Estimates from a network trained on simulations for real and hypothetical materials (not simulated directly)

(11-1) CsTaAt$_{6}$ surface in C2/c
functional: an ML model of the study of adsorption in HSE06 (starting from r²SCAN+rVV10's structures)
adsorption energy of CO by HSE06: -0.23 eV

CaSnO$_{2}$ in R-3m, neutral O vacancy defect, under oxygen-rich conditions
functional: ML-HSE06+D3
formation energy: 4.62 eV

KSc$_{8}$Ta$_{8}$C$_{12}$Br$_{8}$ in P-3m1
functional: ML-r²SCAN
shear modulus: 39.2 GPa

LaMg2TeN in P-1
functional: ML-r²SCAN+rVV10
shear modulus: 29.7 GPa

Ca2Pt3CuAl4 in P-4m2, (111) surface
functional: ML-r²SCAN
surface energy: 1.23 J/m²

ZrNbNi$_{6}$ in P4/mmm
functional: ML-r²SCAN
formation energy: -0.29 eV per atom

Ba2La2MgHf3O12 in R-3m
functional: ML-r²SCAN
electronic permittivity by r2SCAN: 4.37

(10-10) Rb$_{2}$OsF$_{6}$ surface in P-3m1, from the bulk band edges
functional: ML-r²SCAN
ionization potential: 4.02 eV